Compound & Space group & Method & Remark & Result \\
\hline
triclinic LiNa2MnCl6 & P1 & ML-r2SCAN+U+rVV10 shifted to the HSE06 gap & - & Δn (long-wavelength limit) 0.178 \\
tetragonal Sr2Ir4SnSi3 & P-4m2 & ML-r²SCAN & - & C12 111 GPa \\
tetragonal La2Zr2O5Te2 & I4/mmm & ML-r2SCAN + spin-orbit coupling & - & energy separation of the spin-split conduction bands 0.0 meV \\
Nb2C(201) [Pnma]/Bi3Se4(0001) [R-3m] junction & - & ML-r2SCAN+rVV10 & - & work function difference (Nb2C minus Bi3Se4) -0.85 eV \\
orthorhombic Ta2MnCu3 & Pmm2 & ML-r²SCAN & - & reflectance (λ = 550 nm) 56.2 % \\
orthorhombic MnBAsO & Pmc2_1 & ML-r²SCAN & - & elastic modulus (E) 129 GPa \\
tetragonal La2NiPt3Sn4 & P-4m2 & ML-r²SCAN & - & C44 31.0 GPa \\
orthorhombic Nb5Rh6Ga & Immm & ML-r²SCAN & probably metallic, and in good metals electrons carry most of the heat & minimum lattice thermal conductivity 1.04 W/m·K \\
interface of ZnCdSe (25% Zn) with InAlP (75% In) on InP(001) & - & ML-HSE06 + spin-orbit coupling & - & predicted Eg(Zn0.25Cd0.75Se) 1.48 eV \\
orthorhombic SnBr2 (tin dibromide) & Pnnm & ML-r2SCAN+rVV10 & - & widest phononic band gap 5 cm⁻¹ \\
rhombohedral Al3N2 & R-3m & ML-r²SCAN & - & √⟨v_F²⟩ 8.0 ×10⁵ m/s \\
orthorhombic TaRhP & Pnma & ML-r²SCAN & - & √⟨v_F²⟩ 3.05 ×10⁵ m/s \\
monoclinic Y5Zn9Ga10Si6 & C2/m & ML-r²SCAN & - & imaginary part of the interband dielectric function at 0.5 eV 77 \\
Sc2Cu3Ba2 & C2/m & ML-r²SCAN & - & reflectance (λ = 550 nm) 49.0 % \\
orthorhombic Gd3BiO4Br4 & Amm2 & ML-r2SCAN+rVV10 & - & formation energy E_f calculated with spin–orbit coupling (SOC) -2.73 eV atom⁻¹ \\
hexagonal Ta2Pt3Cu4 & P-6m2 & ML-r²SCAN & - & imaginary part of the interband dielectric function at 5 eV 10.6 \\